Properties predicted by machine learning for possibly hypothetical materials (not calculations).

[ML-r²SCAN] triclinic Ga9 Pt1 S1 (P-1, no. 2): localized surface plasmon resonance quality factor −ε1/ε2 at 633 nm = 0.15